Learned estimates of DFT results for possibly hypothetical materials (not calculations)

## amorphous gallium-antimony-selenium (50 at.% Ga, 18 at.% Sb and 32 at.% Se)
ML-r2SCAN+D3 results
remark: a learned potential made the glass
formation energy: -0.4 eV/atom

## amorphous magnesium-germanium-tellurium-selenium (6 at.% Mg, 29 at.% Ge, 19 at.% Te and 46 at.% Se)
ML-r2SCAN+D3 results
remark: a learned potential made the glass
formation energy: -0.2 eV/atom

## amorphous germanium-arsenic-tellurium-sulfur (4 at.% Ge, 45 at.% As, 16 at.% Te and 35 at.% S)
ML-r2SCAN+D3 results
remark: a learned potential made the glass
formation energy: 0.0 eV/atom

## amorphous Al49Sb32La19 oxynitride with 6% N
ML-DFT-r2SCAN results
remark: a learned potential made the glass
formation energy: -2.7 eV/atom

## a-La16.4Al13.8Ta7.1O62.8
ML-DFT-r2SCAN results
remark: a learned potential made the glass
formation energy: -3.4 eV/atom

## a-Al22.2Te14.8O63
ML-DFT-r2SCAN results
remark: a learned potential made the glass
formation energy: -2.4 eV/atom

## amorphous silicon-arsenic-tellurium-selenium (8 at.% Si, 19 at.% As, 53 at.% Te and 20 at.% Se)
ML-r2SCAN+D3 results
remark: a learned potential made the glass
formation energy: 0.0 eV/atom

## a-Y16.2Si16.2La4.4O63.2
ML-DFT-r2SCAN results
remark: a learned potential made the glass
formation energy: -3.4 eV/atom

## amorphous Sr57Al26Si17 oxide
ML-DFT-r2SCAN results
remark: a learned potential made the glass
formation energy: -3.2 eV/atom

## amorphous gallium-germanium-arsenic-selenium (5 at.% Ga, 27 at.% Ge, 27 at.% As and 41 at.% Se)
ML-r2SCAN+D3 results
remark: a learned potential made the glass
formation energy: -0.1 eV/atom

## amorphous As27S59Se14
ML-r2SCAN+D3 results
remark: a learned potential made the glass
formation energy: 0.0 eV/atom

## a-Si17.3Y9.2Sr5.9Ti4.4O63.2
ML-DFT-r2SCAN results
remark: a learned potential made the glass
formation energy: -3.3 eV/atom

## amorphous germanium-antimony-selenium (24 at.% Ge, 13 at.% Sb and 63 at.% Se)
ML-r2SCAN+D3 results
remark: a learned potential made the glass
formation energy: -0.2 eV/atom

## amorphous Y58Sb42 oxynitride with 40% N
ML-DFT-r2SCAN results
remark: a learned potential made the glass
formation energy: -2.0 eV/atom

## amorphous gallium-germanium-selenium (5 at.% Ga, 30 at.% Ge and 65 at.% Se)
ML-r2SCAN+D3 results
remark: a learned potential made the glass
formation energy: -0.2 eV/atom

## amorphous germanium-arsenic-tellurium (15 at.% Ge, 46 at.% As and 39 at.% Te)
ML-r2SCAN+D3 results
remark: a learned potential made the glass
formation energy: 0.1 eV/atom

## a-Si20.8Y15.1O64.2
ML-DFT-r2SCAN results
remark: a learned potential made the glass
formation energy: -3.3 eV/atom

## amorphous gallium-tellurium (8 at.% Ga and 92 at.% Te)
ML-r2SCAN+D3 results
remark: a learned potential made the glass
formation energy: 0.0 eV/atom

## amorphous Si66Ta26Al8 oxynitride with 31% N
ML-DFT-r2SCAN results
remark: a learned potential made the glass
formation energy: -2.2 eV/atom

## a-Si19.5Al18O54.9N7.5
ML-DFT-r2SCAN results
remark: a learned potential made the glass
formation energy: -2.7 eV/atom

## amorphous Si86Mg9Ta5 oxynitride with 22% N
ML-DFT-r2SCAN results
remark: a learned potential made the glass
formation energy: -2.4 eV/atom

## amorphous As31Si20S49
ML-r2SCAN+D3 results
remark: a learned potential made the glass
formation energy: -0.3 eV/atom

## amorphous Se52Ta31Al17 oxynitride with 38% N
ML-DFT-r2SCAN results
remark: a learned potential made the glass
formation energy: -1.7 eV/atom

## a-Al19.1Si18La1.1O52.5N9.3
ML-DFT-r2SCAN results
remark: a learned potential made the glass
formation energy: -2.7 eV/atom